ML estimates

With ML-HSE06, we obtain for a native oxygen interstitial in Ti7CO16 in P-1 (remark: further charges may be stable) a donor ionization energy (+/0) of 2.4 eV.

Calculations on a silicon-on-aluminum substitution in CdAlAsS in R3m with ML-DD-RSH-CAM (remark: further charges may be stable) yield a donor ionization energy (+/0) of 0.1 eV.

With ML-DD-RSH-CAM, we obtain for La on Ba's site in Ba3NpS6 in R-3c (remark: further charges may be stable) a donor ionization energy (+/0) of 0.6 eV.

Calculations on a sulfur-on-phosphorus substitution in AlSiP in P3m1 with ML-HSE06 (remark: further charges may be stable) yield a donor ionization energy (+/0) of 0.0 eV.

With ML-r2SCAN with HSE06 band edges, we obtain for Zn on In's site in Na26InNb7O32 in P1 (remark: further charges may be stable) a donor ionization energy (+/0) of 4.1 eV.

With ML-HSE06, we obtain for a chlorine-on-selenium substitution in CsAsSe2 in Pbca (remark: further charges may be stable) a donor ionization energy (+/0) of 1.1 eV.

Calculations on a tellurium-on-antimony substitution in SbBr3 in R-3 with ML-r2SCAN+rVV10 with HSE06 band edges (remark: further charges may be stable) yield a donor ionization energy (+/0) of 1.7 eV.

With ML-DD-RSH-CAM, we obtain for an antimony-on-tin substitution in Zn2Sn2As3P in C2 (remark: further charges may be stable) a donor ionization energy (+/0) of 0.0 eV.

Calculations on V on Hg's site in Ca2Be3Sn2Hg12S21 in Cm with ML-r2SCAN with HSE06 band edges (remark: further charges may be stable) yield a donor ionization energy (+/0) of 0.3 eV.

Calculations on Si on P's site in Zn3P2 in P-3m1 with ML-r2SCAN+rVV10 with HSE06 band edges (remark: further charges may be stable) yield a donor ionization energy (+/0) of 1.1 eV.

Calculations on I on Se's site in Bi2Se3 in R-3m with ML-r2SCAN+rVV10 with HSE06 band edges (remark: further charges may be stable) yield a donor ionization energy (+/0) of 0.0 eV.

Calculations on antisite cobalt on the copper sublattice in CuCoO2 in R-3m with ML-HSE06 (remark: further charges may be stable) yield a donor ionization energy (+/0) of 1.7 eV.

Calculations on a chlorine-on-oxygen substitution in Au2O3 in Fdd2 with ML-r2SCAN with HSE06 band edges (remark: further charges may be stable) yield a donor ionization energy (+/0) of 0.8 eV.

With ML-HSE06, we obtain for a nitrogen-on-selenium substitution in Te2Se in P6_3mc (remark: further charges may be stable) a donor ionization energy (+/0) of 0.6 eV.

With ML-HSE06, we obtain for a praseodymium-on-magnesium substitution in MgZnSe2 in P3m1 (remark: further charges may be stable; 4f levels left out) a donor ionization energy (+/0) of 0.0 eV.

Calculations on an aluminum-on-nickel substitution in BaNi2O3 in Immm with ML-r2SCAN with HSE06 band edges (remark: further charges may be stable) yield a donor ionization energy (+/0) of 0.6 eV.

Calculations on interstitial S in Zn(NH3)CS3 in Pna21 with ML-DD-RSH-CAM (remark: further charges may be stable) yield a donor ionization energy (+/0) of 3.7 eV.

With ML-HSE06, we obtain for an aluminum-on-magnesium substitution in MgSiP2 in Pna2_1 (remark: further charges may be stable) a donor ionization energy (+/0) of 0.2 eV.

Calculations on O vacancy in Mg4Ta2O9 in P-3c1 with ML-HSE06 (remark: further charges may be stable) yield a donor ionization energy (+/0) of 2.0 eV.

With ML-HSE06, we obtain for the hydrogen interstitial in PtSe in P4_2/m (remark: further charges may be stable) a donor ionization energy (+/0) of 0.0 eV.

With ML-r2SCAN with HSE06 band edges, we obtain for a nitrogen-site vacancy in Be2SnGeN4 in Pmn2_1 (remark: further charges may be stable) a donor ionization energy (+/0) of 0.7 eV.

Calculations on Tm on Cd's site in MgCd2Se2S in Cmc21 with ML-HSE06 (remark: further charges may be stable; 4f levels left out) yield a donor ionization energy (+/0) of 0.0 eV.

With ML-r2SCAN with HSE06 band edges, we obtain for the hydrogen interstitial in InGa3N4 in Cm (remark: further charges may be stable) a donor ionization energy (+/0) of 0.0 eV.

With ML-r2SCAN with HSE06 band edges, we obtain for a fluorine-on-oxygen substitution in LaBiCu2O2Se2 in P4mm (remark: further charges may be stable) a donor ionization energy (+/0) of 0.0 eV.

With ML-HSE06, we obtain for a carbon-on-germanium substitution in Ge5Si11 in P1 (remark: further charges may be stable) a donor ionization energy (+/0) of 1.2 eV.

Calculations on N on O's site in CaZn3O4 in Cm with ML-r2SCAN with HSE06 band edges (remark: further charges may be stable) yield a donor ionization energy (+/0) of 2.2 eV.

With ML-HSE06, we obtain for a promethium-on-mercury substitution in AgHg2AsS4 in I-42m (remark: further charges may be stable; 4f levels left out) a donor ionization energy (+/0) of 0.0 eV.

With ML-HSE06, we obtain for a nitrogen-site vacancy in Ba2Ge5N8 in Pmn2_1 (remark: further charges may be stable) a donor ionization energy (+/0) of 1.1 eV.

With ML-DD-RSH-CAM, we obtain for a native sulfur interstitial in Ca4Te3S in Pmn2_1 (remark: further charges may be stable) a donor ionization energy (+/0) of 3.1 eV.

With ML-HSE06, we obtain for a niobium-on-zirconium substitution in Ba7Zr(BO3)6 in R-3 (remark: further charges may be stable) a donor ionization energy (+/0) of 2.7 eV.

Calculations on a titanium-on-aluminum substitution in AlSb with ML-HSE06 (remark: further charges may be stable) yield a donor ionization energy (+/0) of 1.5 eV.

Calculations on the lithium interstitial in SiC in F-43m with ML-r2SCAN with HSE06 band edges (remark: further charges may be stable) yield a donor ionization energy (+/0) of 0.0 eV.